Machine-learning estimates, not calculations

According to ML-estimated HSE06, Cu on Hf's site next to interstitial F in monoclinic HfO2 (remark: shallow levels aren't counted) has a -2/-3 charge-state transition energy above the VBM of 2.72 eV. According to ML-estimated HSE06, interstitial H beside Cr at a Si site in 4H-SiC (remark: shallow levels aren't counted) has a transition level above valence band (0/-1) of 2.02 eV.